VSi2 in P6/mmm, No. 191, Si/V site exchange, charge: 0 | ML-r2SCAN | energy to exchange two nearby atoms: 4.02 eV
LaWCoNiSi2 in P3m1, No. 156 | ML-r2SCAN | plasma frequency: 2.30 eV
AuSeO3 in P-1, F on O's site | ML-DD-RSH-CAM (remark: further charges may be stable) | transition level above valence band (0/-1): 2.55 eV
InGa3Te8Br6Cl6 in P212121, No. 19 | ML-r2SCAN+rVV10 | electron effective mass: 3.4 m_e
CdZn7S8 in F-43m, No. 216, S diffusing interstitially, path: the easiest | ML-r2SCAN on a learned potential's paths | migration barrier: 0.46 eV
a-Ti0.42Te0.37Bi0.21O1.895 | ML-r2SCAN (remark: a learned potential made the glass) | static dielectric constant: 26.2
a-Si0.58Ti0.42O2 | ML-r2SCAN+rVV10 (remark: a learned potential made the glass) | density: 2.73 g/cm³
SrNi2Ge2 in I4/mmm, No. 139 | ML-r2SCAN | formation energy: -0.52 eV/atom
La2Cu in Pnma, No. 62 | ML-r2SCAN | formation energy: -0.10 eV/atom
HfNi2Si2/Si (110) stack | ML-r2SCAN with HSE06 band edges (remark: this method failed a lab check) | electron barrier: 0.51 eV
LuGaWO6 in P1, No. 1 | ML-r2SCAN | electronic permittivity by r2SCAN: 4.57
Nd (0001) on an AlInP2 (001) [zincblende (100)] substrate | ML-r2SCAN+rVV10 with HSE06 band edges (remark: this method failed a lab check; 4f levels left out) | electron barrier: 0.89 eV